Surrogate-model predictions

{"formula": "disilicon dinitride oxide", "sg": "Cmc21", "case": "P on the N site paired with Ni on the Si site", "xc": "ML-estimated HSE06", "remark": "shallow levels aren't counted", "transition level above valence band (0/-1) [eV]": 2.39}
{"formula": "α-quartz silicon(IV) oxide", "case": "interstitial Pd (Pd_i) diffusion, charge state +2", "xc": "surrogate r²SCAN", "migration barrier [eV]": 0.52}
{"formula": "zinc-blende GaSb", "sg": "F-43m", "case": "S on Sb's site next to Ti on Ga's site", "xc": "ML-HSE06", "remark": "shallow levels aren't counted", "transition level above valence band (+2/0) [eV]": 0.35}
{"formula": "3C-carborundum", "case": "vacancy-assisted diffusion of substitutional Bi on Si sites, charge state +1", "xc": "ML-estimated HSE06", "migration barrier [eV]": 6.99}
{"formula": "diamond-cubic elemental silicon", "case": "interstitial B (B_i) diffusion, charge state 0", "xc": "ML-estimated HSE06", "migration barrier [eV]": 0.79}
{"formula": "wurtzite AlN", "sg": "P63mc", "case": "Sr on Al's site next to interstitial N", "xc": "ML-estimated HSE06", "binding energy (positive if they attract) (Sr_Al(-1) + N_i(-3) → Sr_Al–N_i(-4)) [eV]": -0.69}
{"formula": "sapphire (aluminum(III) oxide)", "case": "Sr on the Al site paired with an O-on-Al antisite", "xc": "ML-HSE06", "remark": "shallow levels aren't counted", "transition level above valence band (-1/-2) [eV]": 4.27}
{"formula": "MgO", "sg": "Fm-3m", "case": "Cu on Mg's site next to La on Mg's site", "xc": "ML-HSE06", "binding energy (positive if they attract) (Cu_Mg(0) + La_Mg(+1) → Cu_Mg–La_Mg(+1)) [eV]": 0.2}